These calculated values have been blurred a little, so none is exact

[approximate DFT-HSE06] 3C-SiC, tantalum hopping between interstitial positions, q=+1 (remark: r2SCAN's barrier changed by -0.30 eV from the smaller supercell to the larger, so it may not be converged in the cell's size; In r2SCAN, at the lowest form, the triplet lies only +0.33 eV from the closed shell before it relaxes, and it has a path only in the smaller cell): 3D migration barrier = 1.23 eV
[approximate DFT-r2SCAN] rutile SnO2, gold hopping between interstitial positions, q=+1: [0 0 1] migration barrier = 0.14 eV